# Predictions of a model fitted to DFT for possibly hypothetical materials (not calculations)

Q: What does ML-r2SCAN with HSE06's shift give for amorphous zirconium silicon oxynitride (Si/(Zr+Si) = 0.48, N/(N+O) = 0.57) (remark: a learned potential made the glass; this method failed a lab check)?
A: The estimated Tauc gap is 3.39 eV.

Q: What does ML-r2SCAN give for intermetallic Ti2Zn3Sn2Au in P-1, no. 2?
A: The shear modulus is 46.8 GPa.

Task: estimate the ML-HSEsol result for ordered CuInTe1.5S0.5 in C2, no. 5.
Answer: static permittivity 12.3

Task: estimate the ML-r2SCAN+rVV10 result for Ti3In3N5 in P63/mmc.
Answer: shear modulus 64 GPa

Q: What does ML-r2SCAN give for Hf3Ga on an amorphous ZrO2 substrate (remark: a learned potential made the glass; this method failed a lab check)?
A: The effective work function is 3.72 eV.

Task: estimate the ML-r2SCAN+rVV10 result for TlScBr6 in C2/c.
Answer: mean electron mass 0.94 m_e

Task: estimate the ML-r2SCAN with HSE06 band edges result for P(Zr) in SrZrO3 (strontium zirconium oxide) in P2_1/c, no. 14 (under the most favorable growth conditions for the defect) (remark: further charges may be stable).
Answer: formation energy with Fermi level in mid gap 1.08 eV

Q: What does ML-r2SCAN give for intermetallic BaCuAgZn in P4/nmm, no. 129?
A: The estimated band gap is 0.00 eV.

Q: What does ML-r2SCAN+rVV10 give for a-Bi0.7Pb0.2Si0.1O1.45 (remark: a learned potential made the glass)?
A: The density is 7.94 g/cm³.

Q: What does ML-r2SCAN+rVV10 with HSE06 band edges give for Fd-3m MgCu2(100) on R-3c AlF3(10-14) (remark: this method failed a lab check)?
A: The electron barrier is 2.84 eV.

Task: estimate the ML-HSE06 result for WAcO4Cl in C2/m, no. 12.
Answer: static permittivity 8.0

Task: estimate the ML-r2SCAN+rVV10 result for MgZn4S5 in I-4 (temperature: 300).
Answer: mean lattice thermal conductivity with one isotope of each element at 300 K by the Boltzmann equation in r2SCAN 21.2 W/(m K)

Task: estimate the ML-r2SCAN result for WFe on an amorphous SiO2 substrate (remark: a learned potential made the glass; this method failed a lab check).
Answer: effective work function 4.24 eV

Task: estimate the ML-r2SCAN result for intermetallic Hf4Zr3 in P6_3/m, no. 176.
Answer: estimated band gap 0.00 eV

Task: estimate the ML-r2SCAN result for a (100)-oriented surface of SnInTiS4 (tin indium titanium sulfide) in Pnma, no. 62.
Answer: surface energy 0.26 J/m2

Q: What does ML-r2SCAN with HSE06 band edges give for the Si(110)/BaSi6 interface, with C segregated at the interface (remark: this method failed a lab check)?
A: The electron barrier is 0.65 eV.